Surrogate-model predictions for real and hypothetical materials

Crystal & Method & Remark & W_sep [J/m²] \\
\hline
CsBr(110) [Pm-3m] on a MoO3(100) [Pnma] substrate & ML-r2SCAN+rVV10 & this method failed a lab check & 0.19 \\
Fm-3m TiC(100) on Pm-3n Mo3Si(111) & ML-r2SCAN+rVV10 & this method failed a lab check & 3.60 \\
CoSn2(110) [I4/mcm] on a Cu(100) [Fm-3m] substrate, coincidence cell 2 & ML-r2SCAN+rVV10 & this method failed a lab check & 2.37 \\
Pt(111) [Fm-3m] on a BiOF(001) [P4/nmm] substrate & ML-r2SCAN+rVV10 & this method failed a lab check & 0.71 \\
Mg(0001) [P63/mmc] on an AgBr(100) [Fm-3m] substrate & ML-r2SCAN+rVV10 & this method failed a lab check & 0.92 \\
NdNbO4(22-1) [C2/c] on a RbLuO2(10-14) [R-3m] substrate & ML-r2SCAN+rVV10 & this method failed a lab check & 1.20 \\
Si(110) [Fd-3m] on a KSmO2(10-14) [R-3m] substrate, coincidence cell 3 & ML-r2SCAN+rVV10 & this method failed a lab check & 1.04 \\
CaS(100) [Fm-3m] on an Au(100) [Fm-3m] substrate, coincidence cell 3 & ML-r2SCAN+rVV10 & this method failed a lab check & 1.01 \\
MgBr2(0001) [P-3m1] on a SiO2(101) [I-42d] substrate & ML-r2SCAN+rVV10 & this method failed a lab check & 0.51 \\
SrTl(111) [Pm-3m] on a BaSnO3(110) [Pm-3m] substrate & ML-r2SCAN+rVV10 & this method failed a lab check & 2.04 \\
Ru(10-11) [P63/mmc] on a Ba4As2O(001) [I4/mmm] substrate & ML-r2SCAN+rVV10 & this method failed a lab check & 1.62 \\
MoO2(10-1) [P21/c] on a CaO(100) [Fm-3m] substrate & ML-r2SCAN+rVV10 & this method failed a lab check & 0.52 \\
R-3m BaNiF6(10-10) on Pm-3m LaMg(110) & ML-r2SCAN+rVV10 & this method failed a lab check & 5.03 \\
SrIn2P2(0001) [P63/mmc] on a BaF2(110) [Fm-3m] substrate & ML-r2SCAN+rVV10 & this method failed a lab check & 0.48 \\
I41/a SrWO4(112) on Pa-3 RuTe2(100) & ML-r2SCAN+rVV10 & this method failed a lab check & 0.63 \\
Ca(111) [Fm-3m] on a NiTe2(0001) [P-3m1] substrate & ML-r2SCAN+rVV10 & this method failed a lab check & 1.89 \\
Cu3Al(100) [Pmmn] on a TaB2(0001) [P6/mmm] substrate & ML-r2SCAN+rVV10 & this method failed a lab check & 4.33 \\
P63/mcm Hf5Si3(0001) on P41212 Ti5Si4(001) & ML-r2SCAN+rVV10 & this method failed a lab check & 3.94 \\
InSe(0001) [P-6m2] on a SrBiO3(011) [P21/c] substrate & ML-r2SCAN+rVV10 & this method failed a lab check & 0.26 \\
ZrSi2(021) [Cmcm] on a Li3P(0001) [P63/mmc] substrate & ML-r2SCAN+rVV10 & this method failed a lab check & 0.85 \\
Zr2Se(010) [Pnnm] on a HfO2(101) [P42/nmc] substrate & ML-r2SCAN+rVV10 & this method failed a lab check & 1.89 \\
PdCoO2(0001) [R-3m] on a VS4(11-1) [C2/c] substrate & ML-r2SCAN+rVV10 & this method failed a lab check & 2.88 \\
BAs(111)B [F-43m] on an InGeTe3(0001) [P-31m] substrate & ML-r2SCAN+rVV10 & this method failed a lab check & 0.47 \\
ZrGe2(010) [Cmcm] on an Ag(100) [Fm-3m] substrate & ML-r2SCAN+rVV10 & this method failed a lab check & 2.11 \\
Ti2AlN(10-10) [P63/mmc] on a SiO2(01-11) [P3221] substrate & ML-r2SCAN+rVV10 & this method failed a lab check & 1.62 \\
Fm-3m PrH2(111) on I4/mmm Ba2ZnN2(110), fit 4 & ML-r2SCAN+rVV10 & this method failed a lab check & 0.90 \\
BaF2(111) [Fm-3m] on an YScO3(100) [Pnma] substrate, coincidence cell 2 & ML-r2SCAN+rVV10 & this method failed a lab check & 1.09 \\
ZnS(100) [F-43m] on a Ti2N(110) [P42/mnm] substrate & ML-r2SCAN+rVV10 & this method failed a lab check & 3.50 \\
Nb2AlC(0001) [P63/mmc] on a LaAlO3(110) [Pm-3m] substrate, coincidence cell 2 & ML-r2SCAN+rVV10 & this method failed a lab check & 2.23 \\
Fd-3m Ag2MoO4(110) on Cmcm ScSi(010) & ML-r2SCAN+rVV10 & this method failed a lab check & 2.71 \\
Hf3Ge2(110) [P4/mbm] on a KAuO2(001) [Pmmm] substrate, coincidence cell 4 & ML-r2SCAN+rVV10 & this method failed a lab check & 1.34 \\
P63/mmc V2GaC(0001) on Fd-3m La2Hf2O7(110) & ML-r2SCAN+rVV10 & this method failed a lab check & 1.27 \\